Rough figures, taken from calculations and perturbed at random

c-Si, B on the Si sublattice and Pt substituting for Si side by side
functional: approximate HSE06
neutral-state association energy: 0.18 eV

zircon, ZrSiO4, lanthanum atom occupying a zirconium site next to an Y_Zr substitution
functional: approximate HSE06
remark: a lower state of La_Zr–Y_Zr(+1) may be missing
energy released by the reaction La_Zr(+1) + Y_Zr(0) → La_Zr–Y_Zr(+1): 0.13 eV

InGaZnO4 in P2/m, Zn_Ga-V_In pair, an ordered alloy
functional: approximate HSE06
remark: Zn_Ga–v_In(0) can rearrange into a lower defect; the host may rearrange around Zn_Ga–v_In(0); Zn_Ga–v_In can rearrange into a lower defect; the host may rearrange around v_In(0)
neutral complex dissociation energy: 0.59 eV

wurtzite ZnO in P63mc, Na occupying one Zn site and Na occupying one Zn site side by side
functional: approximate HSE06
remark: a level of Na_Zn may be missing
binding energy (positive if they attract) (Na_Zn(-1) + Na_Zn(-1) + h⁺ → Na_Zn–Na_Zn(-1)): 0.66 eV

zinc-blende GaAs, 1NN complex of the O-on-As substitution with Zn on the Ga sublattice
functional: approximate HSE06
fixed-charge binding energy for O_As(+1) + Zn_Ga(-1) → O_As–Zn_Ga(0): 0.59 eV

zinc-blende ZnS, Ag at a site normally held by Zn next to a single S vacancy
functional: approximate HSE06
fixed-charge binding energy for Ag_Zn(-1) + v_S(0) → Ag_Zn–v_S(-1): 1.41 eV

wurtzite GaN, Cd occupying one Ga site directly beside substitutional Ge on the Ga site
functional: approximate HSE06
fixed-charge binding energy for Cd_Ga(0) + Ge_Ga(+1) → Cd_Ga–Ge_Ga(+1): 0.18 eV

low quartz (SiO2), Mg on the Si sublattice and the K interstitial on neighbouring sites
functional: approximate HSE06
remark: the host may rearrange around Mg_Si–K_i(+1); Mg_Si–K_i(+1) may not be converged; the host may rearrange around Mg_Si(+1); a lower state of Mg_Si(+1) may be missing
binding energy (positive if they attract) (Fermi level at the valence band's top): 0.54 eV